# Output of a DFT surrogate for materials that may not exist

We ran ML-DFT-r2SCAN on the Ta host with Bi solute at T = 800 K and found that its ΔG_seg at grain boundaries is -0.70 eV. When SrGeO₃/CaSnO₃, (001) orientation, at the in-plane lattice constant of BiAl₀.₇₅Lu₀.₂₅O₃ is calculated with an ML model of a dielectric-dependent hybrid + spin-orbit coupling (remark: this method failed a lab check), the VBM of SrGeO₃ relative to CaSnO₃ is 0.78 eV.